Machine-learning estimates, not calculations

{"formula": "Im3̄m Nb (100) on an I4̄2m V₃S (100) substrate", "xc": "surrogate r²SCAN+rVV10", "work of separation [J/m²]": 4.6}
{"formula": "P3̄m1 CaMg₂N₂ (101̄1) on a P4₂/mnm GeO₂ (110) substrate", "xc": "surrogate r²SCAN+rVV10", "work of separation [J/m²]": 1}
{"formula": "CoAl (110) on top of Hf-terminated orthorhombic perovskite-type SrHfO₃ (101)", "xc": "surrogate r²SCAN+rVV10", "remark": "this method failed a lab check: a work of adhesion's change between two substrates", "work of separation [J/m²]": 1.7}
{"formula": "P-62m NaO(10-10) on R-3 Ba2BiSbO6(11-20)", "xc": "surrogate r²SCAN+rVV10", "work of separation [J/m²]": 1.3}